formula & space group & case & theory & remark & result \\
\hline
Ba2GdBiO6 & Fm-3m & (111) surface & ML-r2SCAN & - & surface energy γ 1.29 J m-2 \\
CsZnSbTe3 & Cmc21 & - & ML-r2SCAN+rVV10 & - & mh* 0.53 m0 \\
Ni(001)/Ti-terminated 211 MAX-type Ti2SnC(0001) & - & - & ML-r2SCAN+rVV10 & this method failed a lab check & interfacial work of separation 5.44 J m-2 \\
Al0.6875Ga0.3125Sb/Al0.625Ga0.375As0.0625Sb0.9375 heterojunction, coherently strained to (001)-oriented InP & - & - & ML-HSE06+SOC & this method failed a lab check & CBM of Al0.625Ga0.375As0.0625Sb0.9375 relative to Al0.6875Ga0.3125Sb 0.02 eV \\
AlB4Ca (10-12) surface & P6/mmm & - & ML-r2SCAN & - & workfunction 3.34 eV \\
Ba4Ag4O & Cmmm & - & ML-HSE06 & - & predicted bandgap 0.00 eV \\
hexagonal Ti3SiC2(0001) on trigonal SrMg2Bi2(0001) & - & - & ML-r2SCAN+rVV10 & this method failed a lab check & interfacial work of separation 2.06 J m-2 \\
Pt(001)/zabuyelite-type Li2CO3(001) & - & - & ML-r2SCAN+rVV10 & this method failed a lab check & interfacial work of separation 0.51 J m-2 \\
O8Si3Zn2 (201) surface & C2/m & from the bulk band edges & ML-r2SCAN+U & - & E_vac − E_VBM 7.80 eV \\
amorphous Se-As-Ge-Si (23 at.% As, 22 at.% Ge and 6 at.% Si, balance Se) & - & - & ML-r2SCAN with HSE06's shift & a learned potential made the glass; this method failed a lab check & predicted Eg (Tauc) 1.33 eV \\
CeO5V2 & Cmcm & - & ML-r2SCAN+U, with HSE06's ε∞ & - & static dielectric constant ε0 20.2 \\
Au12B12Br5 & P-4m2 & - & ML-r2SCAN+rVV10 & - & ΔHf -0.03 eV per atom \\